Values estimated by a neural network.

amorphous Sn39In36Ga15Ni10 oxide / ML-r²SCAN (remark: a learned potential made the glass) / static relative permittivity εr 14.9
non-crystalline Si₀.₅₅Ca₀.₃₂Ta₀.₁₃O₁.₇₄ / ML-r²SCAN (remark: a learned potential made the glass) / static relative permittivity εr 8.2
amorphous In28Ga25Si24Sn23 oxide / ML-r²SCAN (remark: a learned potential made the glass) / static relative permittivity εr 11.3
amorphous Zr51N49 oxynitride with 50% N / ML-r²SCAN (remark: a learned potential made the glass) / static relative permittivity εr 19.9